Estimated by a model fitted to DFT

- 4H-SiC, substitutional Cl on the C site and the Pt_Si substitutional defect on neighbouring sites: ML-estimated HSE06 (remark: shallow levels aren't counted) transition level for +3/+2 relative to the VBM 0.02 eV
- c-In2O3, nearest-neighbour pair of Cu at an interstitial site and Be at a site normally held by In: ML-HSE06 (remark: shallow levels aren't counted) energy of the +1/0 transition above the valence band top 2.11 eV
- bulk 2H-MoS2, Be_Mo-O_S complex: ML-estimated HSE06 (remark: shallow levels aren't counted) thermodynamic charge transition level (0/-1) from the valence band 0.33 eV
- Si-I, Ag on Si's site next to Au on Si's site: ML-predicted HSE06 (remark: shallow levels aren't counted) transition level above valence band (0/-1) 0.69 eV
- HfO2 [Pca21], substitutional P on the Hf site paired with Mg on the Hf sublattice at nearest-neighbour distance: ML-HSE06 (remark: shallow levels aren't counted) thermodynamic charge transition level (+1/-1) from the valence band 1.35 eV
- hexagonal La2O3, Al on La's site next to Re on La's site: estimated HSE06 (remark: shallow levels aren't counted) transition level for -3/-4 relative to the VBM 5.05 eV
- β-Si3N4, Ti on the Si site beside Ga at a Si site: estimated HSE06 (remark: shallow levels aren't counted) thermodynamic 0/-1 level above the valence band 0.55 eV
- quartz-type GeO2, B_Ge-S_O complex: ML-predicted HSE06 (remark: shallow levels aren't counted) thermodynamic 0/-1 level above the valence band 2.99 eV
- Hf0.5Zr0.5O2 in hafnia's polar orthorhombic form, with Hf and Zr in alternate (001) planes, complex of lanthanum replacing a hafnium atom and lithium in place of one hafnium atom: ML-predicted HSE06 (remark: shallow levels aren't counted) E(-1/-2) − E_VBM 1.44 eV
- wurtzite GaN, Ni on Ga's site next to Si on Ga's site: ML-predicted HSE06 (remark: shallow levels aren't counted) ε(+1/0) above the valence band maximum 0.49 eV
- zinc-blende GaP, nearest-neighbour configuration of substitutional Zr on the Ga site and the Mg-on-Ga substitution: surrogate HSE06 (remark: shallow levels aren't counted) energy of the 0/-1 transition above the valence band top 2.14 eV
- low quartz (SiO2), 1NN complex of an extra K atom between lattice sites with the H interstitial: ML-estimated HSE06 (remark: shallow levels aren't counted) transition level above valence band (0/-2) 7.69 eV
- rhombohedral LaAlO3 [R-3c], nearest-neighbour pair of an extra Co atom between lattice sites and Al occupying one O site: surrogate HSE06 (remark: shallow levels aren't counted) thermodynamic +8/+7 level above the valence band 0.48 eV
- cubic BN, Li_B substitution beside substitutional C on the B sublattice: surrogate HSE06 (remark: shallow levels aren't counted) 0/-1 charge-state transition energy above the VBM 1.12 eV
- rock-salt MgO, Ti-on-Mg substitution with interstitial C as its nearest neighbour: surrogate HSE06 (remark: shallow levels aren't counted) 0/-1 thermodynamic level (from VBM) 5.05 eV
- rutile SnO2, V_O-Fe_i complex: ML-HSE06 (remark: shallow levels aren't counted) ε(+5/+4) − E_V 0.14 eV
- β-Ga2O3, complex of C in place of one O atom and an O_i interstitial: ML-HSE06 (remark: shallow levels aren't counted) E(+2/0) − E_VBM 3.04 eV
- diamond, Pt_C substitutional defect directly beside Be substituting for C: ML-estimated HSE06 (remark: shallow levels aren't counted) ε(0/-1) − E_V 3.05 eV
- α-Al2O3, Fe_Al-Zr_Al complex: ML-predicted HSE06 (remark: shallow levels aren't counted) transition level above valence band (+2/+1) 0.74 eV
- fluorite CaF2, Cl_F-Cr_i pair: ML-estimated HSE06 (remark: shallow levels aren't counted) transition level above valence band (0/-1) 8.62 eV
- wurtzite AlN [P63mc], P_N-Ti_Al complex: ML-estimated HSE06 (remark: shallow levels aren't counted) +3/+2 level relative to the VBM 0.07 eV
- cubic Sc2O3, nearest-neighbour configuration of substitutional N on the O site and substitutional Na on the Sc site: ML-HSE06 (remark: shallow levels aren't counted) ε(+2/0) above the valence band maximum 1.99 eV
- zinc-blende SiGe, one F atom in place of a host Si atom and an extra H atom between lattice sites on neighbouring sites, an ordered alloy: surrogate HSE06 (remark: shallow levels aren't counted) transition level for 0/-1 relative to the VBM 0.97 eV
- orthorhombic Si2N2O, Al_Si-K_Si complex: ML-estimated HSE06 (remark: shallow levels aren't counted) E(+2/+1) − E_VBM 0.07 eV